ML estimates for real and hypothetical materials (not simulated directly)

[ML-r2SCAN+U and HSE06] Mg3BeZn2O6 [No. 33]: maximum effective transverse piezoelectric coefficient e31,f = 1.18 C m⁻²
[ML-DFT (r2SCAN)] Sr3Mg2Sc3Ti2Pd4Rh4 [No. 164]: elastic constant C33 = 90 GPa